Within ML-DFT-HSE06, the (10-11) surface of Al2SnO4 in R3 (from the bulk band edges) is found to have a CBM depth below vacuum of 2.38 eV.

an ordered Hg₀.₅Zn₀.₅Se(110) slab in I4̄2d (from the bulk band edges) was studied in ML-DFT-r2SCAN, where its CBM depth below vacuum equals 5.19 eV.

Within ML-DFT-HSE06, a Sr₂YCoAg₅S₇(212̄) slab in P1̄ (from the bulk band edges) is found to have a CBM depth below vacuum of 3.39 eV.

The (011̄2) facet of strontium indium arsenide Sr₁₄In₃As₁₂ in R3 (from the bulk band edges) was studied in ML-r2SCAN+rVV10, where its CBM depth below vacuum equals 2.67 eV.